Estimated by a model fitted to DFT

Within surrogate HSE06 hybrid DFT, S on O's site next to Y on Hf's site in monoclinic HfO2 [P21/c] (remark: shallow levels aren't counted) is found to have a (2-/1-) defect level above the top of the valence band of 5.67 eV.
Within surrogate HSE06 hybrid DFT, a Ca–Zn defect pair (CaAl–ZnAl) in alpha-aluminum oxide [R$\bar{3}$c, rhombohedral] (remark: shallow levels aren't counted) is found to have a (0/1+) defect level above the top of the valence band of 0.67 eV.
A Mo–vacancy defect pair (MoSn–VO) in alpha-stannous oxide was studied in ML-predicted HSE06 hybrid DFT (remark: shallow levels aren't counted), where its (0/1+) defect level above the top of the valence band equals 0.53 eV.
Within ML-HSE06 hybrid DFT, a Ba–C defect pair (BaGa–CO) in monoclinic gallium(III) oxide (remark: shallow levels aren't counted) is found to have a (0/1+) defect level above the top of the valence band of 3.02 eV.